C6H13CdNO9 (space group P-3m1, #164) was studied in ML-HSE06, where its estimated band gap equals 5.97 eV.

a-Ge4Sb15Te11Se70 was studied in ML-r2SCAN with HSE06's shift (remark: a learned potential made the glass; this method failed a lab check), where its estimated Tauc band gap equals 1.15 eV.

a-Ga15As36Te49 was studied in an ML model of a learned potential, where its volumetric mass density equals 5.20 g cm⁻³.

amorphous 73Al2O3·27Y2O3 was studied in ML-r²SCAN (remark: a learned potential made the glass), where its dielectric constant κ (static) equals 11.2.

a β-Al1.25In0.25Ga0.5O3/β-Al1.25Ga0.75O3 heterostructure on a (−201) β-Ga2O3 substrate was studied in an ML model of a dielectric-dependent hybrid + spin-orbit coupling (remark: this method failed a lab check), where its VBM of β-Al1.25In0.25Ga0.5O3 relative to β-Al1.25Ga0.75O3 equals 0.17 eV.

Within ML-r²SCAN, the dilute limit of P doping in gold is found to have a solution energy referenced to the solute's elemental chemical potential of 1.44 eV.

single-layer SnSe in contact with Td-WTe2 was studied in ML-r2SCAN+rVV10, where its work per unit area to rigidly separate the interface equals 0.35 J/m².

The (011) surface of BaGd2NiO5 (space group Immm) (from the bulk band edges) was studied in ML-HSE06, where its E_vac − E_VBM equals 3.64 eV.

a Si0.625Ge0.375/In0.25Al0.75As0.8125P0.1875 heterostructure on a (001) GaAs substrate was studied in ML-HSE06 + spin-orbit coupling (remark: this method failed a lab check), where its VBM of Si0.625Ge0.375 relative to In0.25Al0.75As0.8125P0.1875 equals 0.54 eV.

R-3m RbLaO2(0001) on P-3m1 MgBe2N2(0001) was studied in ML-r2SCAN+rVV10 (remark: this method failed a lab check), where its work of interfacial separation equals 0.15 J/m².

Within ML-r²SCAN, RuBi31O48 (space group R3, #146) is found to have a hole mass of 20.7 m_0.

Zr4Pu2Sb3Se18 (space group P2/m, #10) was studied in ML-r²SCAN, where its room-temperature resistivity equals 158 μΩ cm.